Estimates, from a fitted model

# ML-estimated total thermal conductivity [W m⁻¹ K⁻¹]; ML-estimated highest phonon frequency [cm⁻¹]
Tb₂NiO₄ 3.1, 688
AgI₀.₀₃N₀.₉₇O₃ 0.77, 1349
Si₃P₁.₄₈₄N₂.₂₂₆O₀.₂₂ 16, 929
MgBiCu (F-43m) 27, 203
Lu₂Er₂Eu₂Ge₆O₂₁ 3.4, 913
CuCr₁.₄Sn₀.₆S₄ 1.4, 385
Ca₁.₀₀₈Mg₀.₉₈₄Fe₀.₀₀₅Mn₀.₀₀₃C₀.₄Si₁.₆O₆ (R3̄, #148) 3.6, 1272
HfLi₂S₃ 1.8, 385
P₃Sn₂Se₆ 1.3, 381
P3Pd2 13, 460
Ba₁.₉₄Zn₀.₀₆SnGe₂ 2.9, 217
AlSnAsSe 4.7, 358
Mg₄CsAs₃ 2.5, 304
Hg3P2 2.9, 337
CsAlSe2 1.0, 411
Ca5C2 17, 425